Surrogate-model predictions

Co(0001) (P6₃/mmc)/K₂UO₄(001) (I4/mmm) interface
functional: surrogate r2SCAN+rVV10
remark: this method failed a lab check: work of separation
work of separation: 0.44 J/m2

ScB₂(112̄0) (P6/mmm)/Sr₂Sn(001) (Pnma) interface
functional: surrogate r2SCAN+rVV10
remark: this method failed a lab check: work of separation
work of separation: 1.54 J/m2

Ti₂InN(0001) (P6₃/mmc)/Nb₆C₅(111̄) (C2/m) interface
functional: surrogate r2SCAN+rVV10
work of separation: 4.17 J/m2

ZnSnO₃(112̄0) (R3c)/CaF₂(110) (Fm3̄m) interface
functional: surrogate r2SCAN+rVV10
work of separation: 1.06 J/m2

V₃S(101) (I4̄2m)/ZnPtF₆(011̄2) (R3̄) interface
functional: surrogate r2SCAN+rVV10
remark: this method failed a lab check: work of separation
work of separation: 3.44 J/m2

ZnSiAs₂(100) (I4̄2d)/ZnS(100) (F4̄3m) interface
functional: surrogate r2SCAN+rVV10
work of separation: 0.63 J/m2

Pb(111)/ZnAl₂O₄(001) interface
functional: surrogate r2SCAN+rVV10
remark: this method failed a lab check: a work of adhesion's change between two substrates
work of separation: 0.45 J/m2

Pt(111) (Fm3̄m)/NbSb₂(101̄) (C2/m) interface
functional: surrogate r2SCAN+rVV10
work of separation: 2.39 J/m2